Estimates, from a fitted model

Columns: ML-estimated characteristic Debye temperature [kelvin]; ML-estimated bulk modulus [gigapascals]
LaCo2B2C, 492 170
CoRuVGa, 419 230
Zn2Ni, 350 120
YCrC2, 588 170
CuIr2Te3.82S0.18, 159 80
I4/mcm Mn2Cu, 394 100
La4Sn2.85Si0.15, 201 51
CaNiAs, 308 73